A fitted model's guesses for real and hypothetical materials (not calculations):

Ba4Se3S (Pmn21)
functional: ML-HSE06 hybrid DFT
ε_inf: 4.46

TiMo2V (P3, no. 143)
functional: ML-r2SCAN meta-GGA
Drude plasma energy ħΩ_p: 3.89 eV